{"compound": "Th5Co6Ge10Pt12W3", "space_group": "Cmmm", "system": "neutral Ge vacancy, Ge-rich", "method": "ML-r2SCAN", "formation energy [eV]": 2.2}
{"compound": "monoclinic SrTeO3", "space_group": "C2/m, #12", "system": "neutral Sr vacancy defect (VSr), under strontium-rich conditions", "method": "ML-r2SCAN", "formation energy [eV]": 9.5}
{"compound": "tetragonal CdGeP2", "space_group": "I-42d, #122", "system": "neutral Cd vacancy defect (VCd), under cadmium-rich conditions", "method": "ML-r2SCAN+rVV10", "formation energy [eV]": 2.8}
{"compound": "orthorhombic MoSiO5", "space_group": "Pnma, #62", "system": "neutral O vacancy defect (VO), under oxygen-rich conditions", "method": "ML-r2SCAN", "formation energy [eV]": 3.4}
{"compound": "trigonal GeBi4Te4", "space_group": "P-3m1, #164", "system": "neutral Te vacancy defect (VTe), under tellurium-rich conditions", "method": "ML-r2SCAN+rVV10", "formation energy [eV]": 1.8}
{"compound": "tetragonal gadolinium actinium oxide (GdAcO3)", "space_group": "I41/a, #88", "system": "neutral O vacancy defect (VO), under oxygen-rich conditions", "method": "ML-r2SCAN", "formation energy [eV]": 6.7}
{"compound": "trigonal Ra4CuAsS3", "space_group": "P-3m1, #164", "system": "neutral S vacancy defect (VS), under sulfur-rich conditions", "method": "ML-r2SCAN", "formation energy [eV]": 5.0}
{"compound": "tetragonal ordered K0.5Na0.5MgP", "space_group": "P4mm, #99", "system": "neutral K vacancy defect (VK), under potassium-rich conditions", "method": "ML-r2SCAN+rVV10", "formation energy [eV]": 2.3}
{"compound": "Mg7Si4O16", "space_group": "P21/c", "system": "neutral O vacancy, O-rich", "method": "ML-r2SCAN", "formation energy [eV]": 1.8}
{"compound": "CuCdGaTe3", "space_group": "Cm", "system": "neutral Te vacancy, Te-rich", "method": "ML-r2SCAN+rVV10", "formation energy [eV]": 2.2}
{"compound": "monoclinic vanadium oxide (V2O5)", "space_group": "C2/c, #15", "system": "neutral O vacancy defect (Va_O), under oxygen-rich conditions", "method": "ML-r2SCAN", "formation energy [eV]": 2.0}
{"compound": "monoclinic calcium gallium niobium oxide (Ca2GaNbO6)", "space_group": "P21/c, #14", "system": "neutral O vacancy defect (VO), under oxygen-rich conditions", "method": "ML-r2SCAN", "formation energy [eV]": 5.9}
{"compound": "SrNb3Se3", "space_group": "P63/m", "system": "neutral Nb vacancy, Nb-rich", "method": "ML-r2SCAN", "formation energy [eV]": 1.4}
{"compound": "tetragonal strontium zinc oxide (Sr4ZnO5)", "space_group": "I4, #79", "system": "neutral O vacancy defect (VO), under oxygen-rich conditions", "method": "ML-r2SCAN", "formation energy [eV]": 5.2}
{"compound": "monoclinic intermetallic MgAu8Zn2", "space_group": "C2/m, #12", "system": "neutral Mg vacancy defect (VMg), under magnesium-rich conditions", "method": "ML-PBEsol", "formation energy [eV]": 1.9}
{"compound": "BaAgV3O9", "space_group": "P212121", "system": "neutral Ba vacancy, Ba-rich", "method": "ML-r2SCAN", "formation energy [eV]": 9.7}
{"compound": "triclinic C14H22I2N2O4PtS2", "space_group": "P-1, #2", "system": "neutral S vacancy defect (VS), under sulfur-rich conditions", "method": "ML-r2SCAN+rVV10", "formation energy [eV]": 1.1}
{"compound": "hexagonal intermetallic Ti6Sn5", "space_group": "P63/mmc, #194", "system": "neutral Ti vacancy defect (VTi), under titanium-rich conditions", "method": "ML-r2SCAN", "formation energy [eV]": 1.5}
{"compound": "tetragonal barium actinium selenide (BaAc2Se4)", "space_group": "I-42d, #122", "system": "neutral Se vacancy defect (VSe), under selenium-rich conditions", "method": "ML-r2SCAN+rVV10", "formation energy [eV]": 4.8}
{"compound": "monoclinic C7H4N4O3Zn", "space_group": "P21/c, #14", "system": "neutral O vacancy defect (VO), under oxygen-rich conditions", "method": "ML-r2SCAN", "formation energy [eV]": 3.0}
{"compound": "orthorhombic Li2GeN2", "space_group": "Immm, #71", "system": "neutral N vacancy defect (VN), under nitrogen-rich conditions", "method": "ML-r2SCAN", "formation energy [eV]": 2.6}
{"compound": "tetragonal Co5ZnSb2C2", "space_group": "P4/mbm, #127", "system": "neutral C vacancy defect (VC), under carbon-rich conditions", "method": "ML-r2SCAN", "formation energy [eV]": -0.3}
{"compound": "tetragonal lanthanum rhodium silicide (LaRh2Si2)", "space_group": "I4/mmm, #139", "system": "neutral Rh vacancy defect (VRh), under rhodium-rich conditions", "method": "ML-r2SCAN", "formation energy [eV]": 2.7}
{"compound": "orthorhombic hafnium zirconium nitride (Hf4Zr3N)", "space_group": "Pmma, #51", "system": "neutral N vacancy defect (VN), under nitrogen-rich conditions", "method": "ML-r2SCAN", "formation energy [eV]": 4.0}